Estimated by a model fitted to DFT

At the ML-estimated r²SCAN+rVV10 level, C2/c BiO2(100) on P-4m2 InGaP2(112) [zincblende (110)] shows a W_sep of 0.68 J/m2.